Estimated by a model fitted to DFT

surrogate r²SCAN+rVV10 gives a Bi3Se4(0001)/Ca2AsI(0001) junction (remark: this method failed a lab check: work of separation) a work of separation of 0.17 J/m².

surrogate r²SCAN+rVV10 gives a SrCl2(111)/Cs2PbCl6(111) junction a work of separation of 0.18 J/m².